Estimates for ideal, clean interfaces

formula & theory & remark & work of separation [J m-2] \\
\hline
InS(010) covered by InSb(111)A & ML-estimated r2SCAN+rVV10 & - & 1 \\
Fm-3m Ir(110) on Im-3m Fe(110) & ML-estimated r2SCAN+rVV10 & - & 5.12 \\
CaSe(100) covered by NiGe(001) & ML-estimated r2SCAN+rVV10 & this method failed a lab check: work of separation & 0.64 \\
Pm-3m YAg(100) on Fm-3m Al(111) & ML-estimated r2SCAN+rVV10 & - & 2.47 \\
TaAs$_{2}$(10$\bar{1}$) covered by Li(100) & ML-estimated r2SCAN+rVV10 & - & 2.02 \\
Pm-3m PaIr3(110) on Pm-3m ThRh3(100) & ML-estimated r2SCAN+rVV10 & - & 5.1 \\
P-6m2 LiPd(10-11) on Pm-3m NbRh3(100) & ML-estimated r2SCAN+rVV10 & - & 3.38 \\
RuAs$_{2}$(001) covered by TiSi$_{2}$(010) (Cmcm) & ML-estimated r2SCAN+rVV10 & this method failed a lab check: work of separation & 3.01 \\
Mg(10$\bar{1}$0) covered by NbIr$_{3}$(110) & ML-estimated r2SCAN+rVV10 & - & 3.96 \\
LaAsTe(001) covered by Mo$_{2}$B(211) & ML-estimated r2SCAN+rVV10 & this method failed a lab check: work of separation & 2.06 \\
AlGa$_{3}$N$_{4}$(010) [wurtzite (11-20)] covered by MoSe$_{2}$(0001) & ML-estimated r2SCAN+rVV10 & - & 0.39 \\
Ba$_{3}$Nb$_{2}$O$_{8}$(01$\bar{1}$2) covered by Au(110) & ML-estimated r2SCAN+rVV10 & this method failed a lab check: work of separation & 0.66 \\
Fd-3m LaRu2(111) on Pbcm TlF(001) & ML-estimated r2SCAN+rVV10 & this method failed a lab check: work of separation & 1.71 \\
HfSe$_{3}$(001) covered by SrTiO$_{3}$(100) & ML-estimated r2SCAN+rVV10 & - & 0.48 \\
Cu$_{2}$O(110) covered by Cs$_{2}$GeF$_{6}$(110) & ML-estimated r2SCAN+rVV10 & - & 0.45 \\
BaMg$_{2}$P$_{2}$(0001) covered by LaN(100) & ML-estimated r2SCAN+rVV10 & - & 1.31 \\
LaPd$_{3}$(110) covered by Sc$_{2}$C(01$\bar{1}$1) & ML-estimated r2SCAN+rVV10 & - & 2.89 \\
OsSb$_{2}$(010) covered by Al(100) & ML-estimated r2SCAN+rVV10 & this method failed a lab check: work of separation & 1.81 \\
LuPO$_{4}$(100) covered by MgBr$_{2}$(0001) & ML-estimated r2SCAN+rVV10 & - & 0.23 \\
Cu$_{2}$HgGeS$_{4}$(110) covered by Bi$_{4}$Se$_{3}$(0001) & ML-estimated r2SCAN+rVV10 & this method failed a lab check: work of separation & 0.41 \\
CuGaSe$_{2}$(110) covered by Ni$_{2}$B(211) & ML-estimated r2SCAN+rVV10 & this method failed a lab check: work of separation & 1.74 \\
ScS(100) covered by Ti$_{2}$O$_{3}$(0001) & ML-estimated r2SCAN+rVV10 & - & 1.19 \\
SrTiO$_{3}$(110) covered by InGaN$_{2}$(100) [wurtzite (11-20)] & ML-estimated r2SCAN+rVV10 & - & 1.55 \\
Sr$_{3}$GeO(100) covered by Nb$_{2}$Se$_{3}$(10$\bar{1}$) & ML-estimated r2SCAN+rVV10 & this method failed a lab check: work of separation & 1.1 \\
Pm-3m YB6(111) on P63/mmc V2AlC(0001) & ML-estimated r2SCAN+rVV10 & - & 4.44 \\
Cr(100) covered by Nb$_{5}$Te$_{4}$(110) & ML-estimated r2SCAN+rVV10 & - & 1.66 \\
F-43m BP(100) on Pnma CuSbS2(001) & ML-estimated r2SCAN+rVV10 & - & 1.61 \\
Pm-3n Nb3Pt(111) on Pnma CuSbS2(001) & ML-estimated r2SCAN+rVV10 & this method failed a lab check: work of separation & 3.49 \\
FePt(001) covered by NbPd$_{3}$(101) & ML-estimated r2SCAN+rVV10 & - & 5.11 \\
ilmenite-type CaSnO$_{3}$(0001) covered by monoclinic BiVO$_{4}$(11$\bar{1}$) & ML-estimated r2SCAN+rVV10 & - & 0.83 \\
Imm2 Cu2GeTe3(121) on Fd-3m HfW2(111) & ML-estimated r2SCAN+rVV10 & - & 3.26 \\
tetragonal ZrO$_{2}$(001) covered by Ni$_{2}$Si(100) & ML-estimated r2SCAN+rVV10 & this method failed a lab check: work of separation & 1.67 \\